Learned estimates of DFT results for possibly hypothetical materials (not first-principles results):

With ML-r²SCAN+rVV10 with HSE06 band edges, we obtain for a $\mathrm{Se_{Mo}}$ center in trigonal MoSeS in P-3m1, trigonal (remark: further charges may be stable) a (-/0) thermodynamic transition level above the valence band edge of 0.64 eV.
Calculations on Al at infinite dilution in fcc Sn with ML-DFT (r2SCAN) yield a heat of solution with respect to the pure elemental solute of 0.44 eV.